All results below come from a machine-learned surrogate that estimates what the named method would give; none is a calculation or measurement. Some random noise has been added.

The estimated r2SCAN number for the relaxed work of adhesion of rock salt-structured NaCl(001) coated with Cr(110), with 10.8 atoms of Cl per square nanometre at the boundary (remark: not checked against measurements) is 0.2 J/m2.
Q: What is the estimated r2SCAN+rVV10 separation energy per unit area (after relaxation, impurity kept on the side that minimizes the energy) for an overlayer of Cu(001) on CrB-structured TaB(111) with 1/3 ML of F at the buried interface (remark: this method has passed no lab check, and failed one on pairs that react)? A: 1.60 J/m2.
We consider Al-terminated 211 MAX-structured Nb2AlC(0001) covered first with 0.43 ML of H and then with Bi(0001) (remark: not checked against measurements), for which the estimated r2SCAN work of separation after relaxation is 0.6 J/m2.
Note on Al(111) bonded to fluorite-structured SrF2(110) with Cl at an areal density of 2.8 nm^-2 in between (remark: this method failed a lab check: a work of adhesion's change between two substrates): work of adhesion (energy per area to part the interface into relaxed surfaces, leaving the impurity where the energy is lower) with estimated r2SCAN+rVV10 is 0.60 J/m2.
If you need the relaxed separation work for the Pt(001)/orthorhombic perovskite-structured NaTaO3(120) boundary decorated with 8.9 atoms/nm² of O (remark: not checked against measurements), estimated r2SCAN gives 0.5 J/m2.
[estimated r2SCAN+rVV10] The interfacial work of separation for the W(110)/SrO-terminated cubic perovskite-structured SrTiO3(001) boundary decorated with N at a coverage of 0.78 ML (remark: this method failed a lab check: a work of adhesion's change between two substrates) is 1.8 J/m2.
The predicted interfacial work of separation (both surfaces relaxed, impurity retained by the one that binds it more strongly) for Sn(100) on lithium niobate-structured LiTaO3(10-10) with 5.7 O atoms per square nanometre where the two meet (remark: not checked against measurements), using estimated r2SCAN, is 0.4 J/m2.
The estimated r2SCAN prediction for the relaxed work of separation (impurity left on the energetically preferred surface) of Ag(001) on ζ-Fe2N-structured W2C(111) with 1.1e15 atoms/cm² of C where the two meet (remark: not checked against measurements) is 1.0 J/m2.
Modelling Ir(001)/wurtzite-structured ZnO(10-10) with 6.0e14 atoms/cm² of O between film and substrate (remark: not checked against measurements) with estimated r2SCAN, one finds that the relaxed work of separation (cost per unit area of detaching the film, with the impurity on the more favourable face) is 0.84 J/m2.
The predicted relaxed interfacial work of separation for the Ru(0001)/MnP-structured IrSi(011) interface after the addition of F at a coverage of 0.54 ML (remark: this method has passed no lab check, and failed one on pairs that react), using estimated r2SCAN+rVV10, is 0.37 J/m2.
The estimated r2SCAN number for the film-substrate work of separation (including relaxation, with the impurity remaining on the surface where it is more stable) of NiAl(110)/α-MoB-structured WB(112) with 2.6e14 atoms/cm² of Zr between film and substrate (remark: not checked against measurements) is 2.0 J/m2.
This section concerns Ir(111) in contact with wurtzite-structured GaN(10-10) across an interface containing 3.0e14 B atoms per square centimetre (remark: this method failed its lab check), whose relaxed work of separation (cost per unit area of detaching the film, with the impurity on the more favourable face) in estimated r2SCAN+rVV10 is 3.0 J/m2.
For the Mo(110)/Sr-terminated orthorhombic perovskite-structured SrHfO3(010) stack with 6.0 S atoms per square nanometre between the layers (remark: not checked against measurements), we find the estimated r2SCAN work of separation (relaxed separated slabs minus the joined interface, per unit area, with the impurity on its preferred side) to be 0.52 J/m2.
For WC-terminated ζ-Fe2N-structured W2C(110) coated with Ca(001), with O at 3.3 atoms per nm² at the boundary (remark: this method has passed no lab check, and failed one on pairs that react), the work of separation after relaxation at the estimated r2SCAN+rVV10 level of theory is 2.1 J/m2.
